Neural-network predictions:

crystal  symmetry  case  method  remark  result
rubidium molybdate (Rb₂MoO₄)  No. 139  -  ML-r2SCAN+rVV10  -  estimated bandgap energy 1.7 eV
monolayer PtS₂ contacted by PdTe₂  -  -  ML-r2SCAN+rVV10  -  unrelaxed separation energy per unit area 0.3 J m-2
ZrW₂(111) [Fd3̄m]/CdAs₂(110) [I4₁22]  -  -  ML-r2SCAN+rVV10 with HSE06 band edges  this method failed a lab check  barrier height Φ_Bn 0.1 eV
RbNa₂Rh₃As₂  No. 166  -  ML-r2SCAN+rVV10  without LO-TO splitting  ω_max(Γ) 282 cm-1
LaTeSb₂  No. 123  -  ML-r2SCAN+rVV10  -  enthalpy of formation -0.9 eV per atom
Hf₂Fe₉Pt₅Au₂  No. 6  -  ML-r²SCAN  -  estimated bandgap energy 0.0 eV
Sc₅Si₃/GaP(110)  -  -  ML-r²SCAN  -  specific interface energy γ_i -0.5 J m-2
FeCoAu2  P4/nmm  (102) surface  ML-r²SCAN  -  surface energy per unit area 1.4 J m-2
amorphous Zn₃₇Y₁₀.₄O₅₂.₆  -  -  ML-r2SCAN+rVV10  a learned potential made the glass  ΔE_f -2.1 eV per atom
amorphous Al0.7Si0.3O1.2N0.3 on SiGe  -  -  ML-r2SCAN with hybrid band edges, after melting in r2SCAN  this method failed a lab check  conduction band offset E_c(Al₀.₇Si₀.₃O₁.₂N₀.₃) − E_c(SiGe) 2.2 eV
Ga₂SiGeIr₈W₈  No. 99  -  ML-r²SCAN  -  shear modulus μ 156 GPa
Ba₂Sr₂Cu₂PdScAg₅SSeF  No. 51  -  ML-HSE06+D3  -  estimated bandgap energy 0.0 eV
Mg₃Ag₈Be(001) surface  No. 38  -  ML-r²SCAN  -  workfunction 4.2 eV
LaPt2Au2  P4/nmm  (112) surface  an ML model of the study of adsorption in HSE06 (starting from r2SCAN's structures)  -  E_ads of HCOO (HSE06) -2.0 eV
MgZn₃Fe₂Si₆N₁₂  No. 4  -  ML-r2SCAN, without spin-orbit coupling  -  m_e* 8 mₑ
Rb2SrUS4  P2/m  -  ML-r2SCAN+rVV10  -  bulk modulus B_0 40 GPa
Ba₃LaAg₄  No. 6  -  ML-PBEsol+SOC  -  room-temperature resistivity 79 micro-ohm cm
P212121 KAs(001) on Fd-3m Ge(100)  -  -  ML-r2SCAN+rVV10 with HSE06 band edges  -  valence band offset E_v(KAs) − E_v(Ge) -0.6 eV
YBiCu₂O₂S₂(211) surface  No. 99  -  ML-r²SCAN  -  VBM depth below vacuum 4.1 eV
Ba₂MgSe₄(100) surface  No. 21  -  ML-RPBE  -  energy of adsorption of CO (GGA-RPBE) -0.2 eV
GaN covered by Y₀.₇As₀.₃O₁.₈  -  -  ML-r2SCAN with hybrid band edges  a learned potential made the glass; this method failed a lab check  conduction band offset E_c(Y₀.₇As₀.₃O₁.₈) − E_c(GaN) 1.6 eV
Zn2TeS  Pnma  -  ML-HSE  -  ion-clamped dielectric constant 6.6
Ia-3 AgSbF6(110) on F-43m SiGe(110), fit 2  -  -  ML-r2SCAN+rVV10  this method failed a lab check  W_sep 1.4 J m-2
Ba₂MgBiSb  No. 36  potassium incorporated on the barium sublattice  ML-r2SCAN+rVV10 with HSE06 band edges  further charges may be stable  acceptor level (0/−) above E_v 0.0 eV